# Predictions of a model fitted to DFT

According to ML-DFT-r2SCAN, the (11-20) surface of ScMoN3 (R3c) has an estimated E_g(surface) of 1.5 eV.
According to ML-r2SCAN+rVV10, monoclinic Ni₃Sn₄(001) deposited on B1 LiF(100) has an interface dipole (ID) of 1.1 eV.
According to ML-r2SCAN+rVV10, a-Al₀.₅₇Zr₀.₃₅Ba₀.₀₈O₁.₆₃₅ (remark: a learned potential made the glass) has a mean bond length of 2.06 angstrom.
At the ML-DFT-r2SCAN level, Co₂WGe (P1̄) shows an absolute spin polarisation at the Fermi level of 0 %.
At the ML-r2SCAN+rVV10 level, a film of CuZn(110) on C(110) (diamond structure) shows an interface distance d_int of 1.8 angstrom.
At the ML-DFT-r2SCAN level, Ca₃TiPo₃SbOs (C2) shows an electron polaron binding energy of 20 meV.
According to ML-r2SCAN+rVV10, C₁₅H₉I₂N (P1̄) has a DOS effective mass m_d* of the conduction band of 5 m_e.
At the ML-r2SCAN with HSE06 band edges level, antimony incorporated on the tellurium sublattice (SbTe) in ordered ZnTe₀.₁₂₅Se₀.₈₇₅ (F4̄3m) (growth conditions giving the lowest defect formation energy) (remark: further charges may be stable) shows a formation energy in the -1 charge state with the Fermi level at the valence band maximum of 1.7 eV.